Calculated results with some random noise added

Task: estimate the approximate HSE06 result for N occupying one O site next to F occupying one O site in α-quartz GeO2 (space group P3121) (remark: F_O–N_O(+1) has rearranged away from the named sites; F_O–N_O(0) has rearranged away from the named sites).
Answer: depth of the +1/0 level below the CBM 4.6 eV

Task: estimate the approximate HSE06 result for Y on the Hf sublattice adjacent to the Ga_Hf substitutional defect in HfZrO4 (space group Pc) (an ordered alloy) (remark: the host may rearrange around Ga_Hf–Y_Hf(0)).
Answer: location of ε(0/-1) above the valence band edge 1.08 eV

Task: estimate the approximate HSE06 result for Y in place of one Al atom beside C at an O site in α-Al2O3 (space group R-3c) (remark: the host may rearrange around C_O–Y_Al(+2)).
Answer: ε(+3/+2) − E_V 2.56 eV

Q: What does approximate HSE06 give for a complex of a Ga_Sn substitution and substitutional N on the O sublattice in α-SnO (space group P4/nmm)?
A: The energy gain upon Ga_Sn(-1) + N_O(-1) → Ga_Sn–N_O(-2) is 0.16 eV.